- La3Ga5 (space group No. 190): ML-r²SCAN plasma energy ħω_p 1.97 eV